* Fe₆AlSi [P4/mmm], (312) surface: ML-r2SCAN surface formation energy 2.33 J/m2
* Ba3CaIr2O9 [C2/c], neutral Ba vacancy, Ba-rich: ML-r2SCAN E_f 7.14 eV
* SrSnO₃/SrHfO₃ interface, pseudomorphic on BaHf₀.₂₅Sn₀.₇₅O₃(001): an ML model of a dielectric-dependent hybrid+SOC (remark: this method failed a lab check) valence band discontinuity ΔEv (positive if higher in SrSnO₃) -0.10 eV
* TlCo4InS8 [F-43m]: ML-HSE06 estimated band gap Eg 1.22 eV
* Ba₂IrS₄ [P-62m]: ML-HSE06 estimated band gap Eg 0.00 eV
* K₄WO₅ [I4]: ML-r2SCAN ε_inf 2.87
* MgCo₂Ge₂ [I4/mmm]: ML-r2SCAN bulk modulus B0 117 GPa
* K₂Ce(PO₄)₂ [I4₁/amd], (112) surface: ML-r2SCAN IP 6.02 eV
* tribarium tungstate [R-3], Baᵢ center, in the growth that favours it most: ML-r2SCAN with HSE06 band edges (remark: further charges may be stable) E_form (EF at midgap) 0.90 eV
* Pnna GeAsSe(001) on P-4m2 InGaAs2(001) [zincblende (100)], fit 3: ML-r2SCAN+rVV10 with HSE06 band edges valence band discontinuity ΔEv (positive if higher in GeAsSe) -1.65 eV
* KRbBa₂Y₂B₄O₁₂ [P-1]: ML-HSE06, on the structure from r2SCAN ε∞ (HSE06) 2.90
* antifluorite dicalcium silicide, Ga_Si center: ML-r2SCAN with HSE06 band edges (remark: further charges may be stable) (0/−1) thermodynamic transition level above the valence band edge 0.57 eV
* F₃Ba₂SrBiSb₂ [Amm2]: ML-r2SCAN+rVV10 electron band mass 0.28 m₀
* CdTi₈O₆ [P2/m], (102) surface: ML-r2SCAN surface formation energy 1.42 J/m2
* GdLuO₃ [Cm]: ML-HSE06 ε_inf 3.76
* Pnma Pd3B(001) on P21/c HfO2(11-1): ML-r2SCAN+rVV10 (remark: this method failed a lab check) work of interfacial separation 1.35 J/m2
* CsBa₃Cu₃P₃ [R3m], (10-11) surface: ML-r2SCAN+rVV10 surface formation energy 0.55 J/m2
* CdSe/CdTe₀.₁₈₇₅Se₀.₈₁₂₅ interface, pseudomorphic on InP(001): ML-HSE06+SOC (remark: this method failed a lab check) conduction band discontinuity ΔEc (positive if higher in CdSe₀.₈₁₂₅Te₀.₁₈₇₅) 0.10 eV
* C₁₃H₂₀Br₂O₅ [P1]: ML-r2SCAN+rVV10 hole mass 11.2 m₀
* Al₀.₃₇₅Ga₀.₆₂₅As₀.₈₇₅P₀.₁₂₅/Mg₀.₇₅Hg₀.₂₅S interface, pseudomorphic on GaAs(001): ML-HSE06+SOC (remark: this method failed a lab check) conduction band discontinuity ΔEc (positive if higher in Hg₀.₂₅Mg₀.₇₅S) -0.66 eV
* LaOF(100) (P4/nmm) on ZrO₂(100) (Pca2₁), lattice match 3: ML-r2SCAN+rVV10 (remark: this method failed a lab check) work of interfacial separation 1.41 J/m2
* EuNiN [Pnma], (011) surface: ML-r2SCAN electron work function 2.42 eV
* YHfP₂ [R-3m]: ML-r2SCAN+rVV10 (remark: without LO-TO splitting) maximum zone-center phonon frequency (no LO-TO splitting) 345 cm-1
* indium disilicate [C2/c], (11-1) surface, from the bulk band edges: ML-r2SCAN IP 8.04 eV
* Hg0.25Cd0.75Se0.375Te0.625/Mg0.5Zn0.5Te on CdTe(001): ML-HSE06+SOC (remark: this method failed a lab check) conduction band discontinuity ΔEc (positive if higher in Mg₀.₅Zn₀.₅Te) 1.28 eV
* RbSrPS₄ [Pnma], (011) surface, from the bulk band edges: ML-HSE06 IP 5.34 eV
* Ca₂Mn₃S₈ [C2/m]: ML-r2SCAN+U and HSE06 ε(0) 15.4
* Al₀.₈₇₅In₀.₁₂₅N/Ga₀.₆₈₇₅Al₀.₃₁₂₅N interface, pseudomorphic on In₀.₃₁₂₅Al₀.₆₈₇₅N(0001): ML-HSE06+SOC (remark: this method failed a lab check) valence band discontinuity ΔEv (positive if higher in In₀.₁₂₅Al₀.₈₇₅N) -0.25 eV
* B₁₀H₁₅N₅O₂ [P-1]: ML-r2SCAN+rVV10 estimated band gap Eg 4.70 eV
* FrCsMg₈P₆ [P2]: ML-r2SCAN high-frequency dielectric constant ε∞ (r2SCAN) 6.42
* Hf₂TcMo [Fm-3m], (110) surface: ML-r2SCAN H adsorption energy (r2SCAN) -1.19 eV
* Co₂B(101) (I4/mcm)/AlInP₂(001) (P-4m2) [zincblende (100)]: ML-r2SCAN+rVV10 with HSE06 band edges (remark: this method failed a lab check) electron barrier height 1.15 eV